Calculated results with some random noise added

wurtzite AlN, 1NN complex of Li on the Al sublattice with C occupying one N site by approximate HSE06 (remark: C_N–Li_Al(+5) can rearrange into a lower defect; C_N–Li_Al(+5) may not be converged; C_N–Li_Al can rearrange into a lower defect; C_N(+4) may not be converged) -> binding energy (attraction positive) for C_N(+4) + Li_Al(+1) → C_N–Li_Al(+5) 5.79 eV
monoclinic HfO2, single S atom replacing O as a nearest neighbour of the Nb_Hf substitutional defect by approximate HSE06 (remark: a level of Nb_Hf–S_O may be missing) -> binding energy of the pair in charge state +1 0.33 eV
α-Al2O3 (R-3c), C on O's site next to a vacancy of O by approximate HSE06 (remark: C_O–v_O(+5) can rearrange into a lower defect; C_O–v_O(+5) may not be converged; C_O–v_O(+4) may not be converged) -> +5/+4 transition level relative to the CBM (downward) 7.03 eV
β-Ga2O3, first-neighbour pair formed by the S_O substitutional defect and one Li atom in place of a host Ga atom by approximate HSE06 (remark: Li_Ga–S_O(+4) has rearranged away from the named sites; S_O(+4) may not be converged; the host may rearrange around S_O(+4)) -> binding energy (positive if they attract) (Li_Ga(0) + S_O(+4) → Li_Ga–S_O(+4)) 6.5 eV
Si-I, P-on-Si substitution and In at a site normally held by Si on neighbouring sites by approximate HSE06 -> binding energy with the Fermi level at the valence band's top 0.9 eV
HfZrO4 (Pc), migration of interstitial Sb, ordered ferroelectric, charge -1 by approximate r2SCAN (remark: In r2SCAN a form with the displaced host atom further from the guest, or the host further rearranged, lies up to 0.4 eV below the lowest compact form) -> migration barrier (along [0 0 1]) 0.96 eV
monoclinic ZrO2, La at a Zr site next to an O vacancy by approximate HSE06 -> pair binding energy (La_Zr(-1) + v_O(+2) → La_Zr–v_O(+1)) 1.46 eV
2H-WSe2, extra, interstitial H atom paired with a H atom at an interstitial site by approximate HSE06 -> complex binding energy for total charge 0 1.93 eV
4H-SiC, nearest-neighbor pair of P replacing a C atom and an O atom occupying a C site by approximate HSE06 -> E_B (neutral) 1.48 eV
2H-MoS2, complex of the Mo vacancy and a single Mo vacancy at nearest-neighbour separation by approximate HSE06 (remark: v_Mo–v_Mo can rearrange into a lower defect) -> complex binding energy for total charge -2 2.56 eV
α-quartz SiO2, P substituting for Si beside Mg replacing a Si atom by approximate HSE06 (remark: the host may rearrange around Mg_Si–P_Si(+1)) -> (+1/0) level measured from the valence band maximum 1.79 eV
wurtzite GaN, Zn on Ga's site next to a vacancy of Ga by approximate HSE06 (remark: Zn_Ga–v_Ga(+1) can rearrange into a lower defect; the host may rearrange around Zn_Ga–v_Ga(+1); Zn_Ga–v_Ga(0) can rearrange into a lower defect; the host may rearrange around Zn_Ga–v_Ga(0); Zn_Ga–v_Ga can rearrange into a lower defect) -> location of ε(+1/0) above the valence band edge 1 eV